ML estimates for materials that may not exist.

| crystal | method | remark | interface separation energy [J/m²] |
|---|---|---|---|
| rhombohedral InBO3(10-11) on a tetragonal Sr3Ti2O7(001) substrate | ML-r2SCAN+rVV10 | this method failed a lab check | 1.12 |
| Fm-3m HfC(100) on P6/mmm ScB2(10-11), fit 3 | ML-r2SCAN+rVV10 | this method failed a lab check | 2.43 |
| tetragonal Nb5Si3(110) on an orthorhombic HfSi(110) substrate | ML-r2SCAN+rVV10 | this method failed a lab check | 3.72 |
| Fd-3m Si(100) on F-43m ZnS(110) | ML-r2SCAN+rVV10 | this method failed a lab check | 1.22 |
| CsCl-type PrMg(100) on a CrB-type NiB(010) substrate | ML-r2SCAN+rVV10 | this method failed a lab check | 2.80 |
| cementite-type Cr3C(011) on a monoclinic BiVO4(010) substrate | ML-r2SCAN+rVV10 | this method failed a lab check | 2.71 |
| rhombohedral NaInSe2(10-14) on a monoclinic ZrSe3(101) substrate | ML-r2SCAN+rVV10 | this method failed a lab check | 0.37 |
| H-phase Ti2AlN(0001) on a monoclinic Ta2Se3(10-1) substrate | ML-r2SCAN+rVV10 | this method failed a lab check | 2.47 |
| P21/c HfO2(11-1) on Pm-3m YPt3(111) | ML-r2SCAN+rVV10 | this method failed a lab check | 1.92 |
| orthorhombic YAlO3(001) on a cubic Cs2TeCl6(110) substrate | ML-r2SCAN+rVV10 | this method failed a lab check | 0.53 |
| orthorhombic CrB(010) on a rhombohedral KYS2(10-14) substrate | ML-r2SCAN+rVV10 | this method failed a lab check | 1.51 |
| B1 HoAs(100) on a ScPS4(100) (I41/amd) substrate | ML-r2SCAN+rVV10 | this method failed a lab check | 0.44 |
| body-centered cubic Li(100) on an orthorhombic SnWO4(010) substrate | ML-r2SCAN+rVV10 | this method failed a lab check | 1.73 |
| tetragonal Na2HgO2(001) on an orthorhombic Zn2SnO4(001) [spinel (100)] substrate | ML-r2SCAN+rVV10 | this method failed a lab check | 1.05 |
| half-Heusler YNiSb(110) on a cubic TiN(100) substrate | ML-r2SCAN+rVV10 | this method failed a lab check | 1.47 |
| rhombohedral Ba3Nb2O8(0001) on an enargite-type Cu3PSe4(110) substrate | ML-r2SCAN+rVV10 | this method failed a lab check | 0.48 |
| Fm-3m RbF(100) on P2/c InTaO4(010) | ML-r2SCAN+rVV10 | this method failed a lab check | 0.67 |
| trigonal SiO2(10-10) on a hexagonal Mg(0001) substrate, lattice match 4 | ML-r2SCAN+rVV10 | this method failed a lab check | 2.49 |
| tetragonal Y2BiO2(001) on a tetragonal Hf3Te2(001) substrate | ML-r2SCAN+rVV10 | this method failed a lab check | 1.27 |
| hexagonal AlN(10-10) on a cubic CsH(100) substrate | ML-r2SCAN+rVV10 | this method failed a lab check | 1.06 |
| I-42d CuGaSe2(110) on Fd-3m ZrMo2(111), fit 2 | ML-r2SCAN+rVV10 | this method failed a lab check | 2.89 |
| D019 Ti3Al(0001) on a tetragonal MoSi2(110) substrate | ML-r2SCAN+rVV10 | this method failed a lab check | 4.54 |
| P42/mnm MgSb2O6(001) on Pnnm FeSe2(101) | ML-r2SCAN+rVV10 | this method failed a lab check | 1.26 |
| I41md TaP(001) on I4/mcm Ta5Si3(211) | ML-r2SCAN+rVV10 | this method failed a lab check | 4.98 |
| Cmce Ba2PdF6(100) on I4/mmm Sm2O2Te(102) | ML-r2SCAN+rVV10 | this method failed a lab check | 1.25 |
| Pnna BiTaO4(010) on I4/mmm La2O2Te(101) | ML-r2SCAN+rVV10 | this method failed a lab check | 1.28 |
| orthorhombic SrGd2O4(100) on a rhombohedral Ba3As2O8(0001) substrate | ML-r2SCAN+rVV10 | this method failed a lab check | 0.97 |
| Fd-3m LiGa(111) on C2/c LuNbO4(010) | ML-r2SCAN+rVV10 | this method failed a lab check | 0.68 |
| face-centered cubic Au(111) on a monoclinic Zn2V2O7(021) substrate | ML-r2SCAN+rVV10 | this method failed a lab check | 0.54 |
| tetragonal CdSnP2(110) on a rhombohedral Sr3P2O8(01-12) substrate | ML-r2SCAN+rVV10 | this method failed a lab check | 0.72 |
| α-GaF3(0001) on a cubic C(110) substrate, lattice match 3 | ML-r2SCAN+rVV10 | this method failed a lab check | 1.04 |
| orthorhombic LaYO3(100) on a tetragonal SnO2(100) substrate | ML-r2SCAN+rVV10 | this method failed a lab check | 2.22 |